Estimated by a model fitted to DFT

Task: estimate the ML-HSE06 result for the first-neighbour pair formed by Hf substituting for In and an extra K atom between lattice sites in InGaZnO4 [P2/m] (an ordered alloy).
Answer: binding energy (positive if they attract) (Hf_In(+1) + K_i(+1) → Hf_In–K_i(+2)) -0.21 eV

Task: estimate the ML-estimated HSE06 result for an Al_Mo substitution next to arsenic replacing a molybdenum atom in molybdenite (MoS2) [P63/mmc].
Answer: binding energy of the -1 complex 0.59 eV

Q: What does ML-HSE06 give for a complex of a carbon atom occupying a nitrogen site and yttrium on the gallium site in wurtzite GaN [P63mc]?
A: The energy gain upon C_N(0) + Y_Ga(0) → C_N–Y_Ga(0) is 0.18 eV.

Task: estimate the ML-estimated HSE06 result for a complex of Ni at an In site and Sn substituting for In in bixbyite In2O3 [Ia-3] (remark: shallow levels aren't counted).
Answer: transition level above valence band (+1/0) 0.9 eV